| crystal | symmetry | system | method | remark | result |
|---|---|---|---|---|---|
| Ga2SnBi2Se8 | P-1 | Ag on Sn's site, in the growth that favours it most | ML-r²SCAN with HSE06 band edges | further charges may be stable | midgap formation energy 0.81 eV |
| Ga₂InScO₆ | R3, No. 146 | aluminum interstitial defect (Alᵢ) | an ML model of the study of a defect (r²SCAN, against HSE06's band edges) | further charges may be stable | E_form (mid-gap Fermi level, growth conditions favoring the defect) -0.17 eV |
| Ga₇ScN₈ | Cm, No. 8 | hafnium-for-scandium substitution (Hf_{Sc}), in the growth that favours it most | ML-r²SCAN with HSE06 band edges | further charges may be stable | midgap formation energy -0.62 eV |
| SnZnLi₂S₄ | Pmn2₁, No. 31 | tin-on-lithium antisite defect (Sn_{Li}), in the growth that favours it most | ML-r²SCAN with HSE06 band edges | further charges may be stable | midgap formation energy 1.04 eV |
| ZnCO3 | R-3c | S on O's site, in the growth that favours it most | ML-r²SCAN with HSE06 band edges | further charges may be stable | midgap formation energy 2.16 eV |
| Ag3AsS4 | Pmn21 | interstitial F | an ML model of the study of a defect (r²SCAN, against HSE06's band edges) | further charges may be stable | E_form (mid-gap Fermi level, growth conditions favoring the defect) 0.98 eV |
| CuLaOS | P4/nmm, No. 129 | nickel-for-copper substitution (Ni_{Cu}), in the growth that favours it most | ML-r²SCAN with HSE06 band edges | further charges may be stable | midgap formation energy 0.59 eV |
| HgBaCs₄Te₄ | Pnna, No. 52 | mercury-on-barium antisite defect (Hg_{Ba}), in the growth that favours it most | ML-r²SCAN+rVV10 with HSE06 band edges | further charges may be stable | midgap formation energy 0.51 eV |